Machine-learning estimates for materials that may not exist (not simulated directly)

| Formula | Symmetry | Functional | Result |
|---|---|---|---|
| FeGe on 4H-SiC(0001) | - | ML-r²SCAN | interface energy E_int 2.21 J/m2 |
| Mo1 Nb1 Zr1 | Imma | ML-r²SCAN | intraband plasma frequency 4.57 eV |
| Cu(111) on LiTaO3(11−20) (lithium niobate structure) | - | ML-r2SCAN+rVV10 with HSE06 band edges | n-SBH 1.35 eV |
| Sc2MgIr4Ga | P4/mmm | ML-r²SCAN | intraband plasma frequency 5.44 eV |
| Ge1 N3 P1 | Cmcm | ML-r2SCAN+rVV10 | estimated Eg 2.08 eV |
| La2 Lu4 O30 Sr1 W6 Zr1 | P-1 | ML-r²SCAN | me* 7.2 m₀ |
| Mn3In5 | Cmmm | ML-r²SCAN | estimated Eg 0.00 eV |
| Ru4 Si3 Zn1 | R-3m | ML-r²SCAN | estimated Eg 0.00 eV |